## YSr₂KBr₈ in P2/m
ML-r2SCAN+rVV10 results
estimated spin-orbit-corrected direct band-gap energy: 4.35 eV

## Ga₃Te₂S in C2/m
ML-r2SCAN results
estimated spin-orbit-corrected direct band-gap energy: 1.36 eV

## AgLiKPS₄ in I4̄
ML-HSE06 results
estimated spin-orbit-corrected direct band-gap energy: 3.28 eV

## UAg₂Ni₂S₆ in P6₃cm
ML-r2SCAN+rVV10 results
estimated spin-orbit-corrected direct band-gap energy: 0.34 eV

## YTlLi₂O₄ in I4̄2m
ML-r2SCAN results
estimated spin-orbit-corrected direct band-gap energy: 2.20 eV

## LiTl2InF6 in Fm-3m
ML-r2SCAN results
estimated spin-orbit-corrected direct band-gap energy: 4.43 eV

## SnLiSbS₄ in P3̄
ML-r2SCAN results
estimated spin-orbit-corrected direct band-gap energy: 1.45 eV

## ZnNi₂GeSe₂O₂ in Pmn2₁
ML-GW (G0W0@r2SCAN) results
estimated spin-orbit-corrected direct band-gap energy: 0.94 eV

## Au₂MgF₁₂ in C2/c
ML-r2SCAN results
estimated spin-orbit-corrected direct band-gap energy: 2.52 eV

## SeI2 in P1
ML-r2SCAN+rVV10 results
estimated spin-orbit-corrected direct band-gap energy: 1.33 eV

## RaBeSnP₂O₈ in P1̄
ML-r2SCAN results
estimated spin-orbit-corrected direct band-gap energy: 4.36 eV

## Sr₄SbPTe in Cmcm
ML-r2SCAN+rVV10 results
estimated spin-orbit-corrected direct band-gap energy: 1.09 eV

## C₂H₆SeSCl₂ in Cm
ML-HSE06 results
estimated spin-orbit-corrected direct band-gap energy: 3.10 eV

## La₃SbAsN in P2₁/m
ML-r2SCAN+rVV10 results
estimated spin-orbit-corrected direct band-gap energy: 0.17 eV

## HgCsBr₂F in P2₁/m
ML-r2SCAN+rVV10 results
estimated spin-orbit-corrected direct band-gap energy: 2.56 eV

## SrNbF7 in P21/m
ML-GW (G0W0@r2SCAN) results
estimated spin-orbit-corrected direct band-gap energy: 8.37 eV

## ScCo3O6 in C2/m
ML-r2SCAN+U results
estimated spin-orbit-corrected direct band-gap energy: 2.67 eV

## Na₂SiO₃ in C2/c
ML-r2SCAN results
estimated spin-orbit-corrected direct band-gap energy: 4.78 eV

## Tl5AlCl6 in C2/m
ML-r2SCAN+rVV10 results
estimated spin-orbit-corrected direct band-gap energy: 2.28 eV

## Ba₄SbPBr₂ in R3̄m
ML-r2SCAN+rVV10 results
estimated spin-orbit-corrected direct band-gap energy: 1.08 eV

## Sr6Si3S4O8 in Cc
ML-HSE06 results
estimated spin-orbit-corrected direct band-gap energy: 4.78 eV

## TlRbB₂Br₈ in R3̄
ML-r2SCAN+rVV10 results
estimated spin-orbit-corrected direct band-gap energy: 4.37 eV

## TlAtF₂ in R3̄m
ML-HSE06 results
estimated spin-orbit-corrected direct band-gap energy: 1.05 eV

## C10H18O4Pb in P-1
ML-r2SCAN+rVV10 results
estimated spin-orbit-corrected direct band-gap energy: 4.45 eV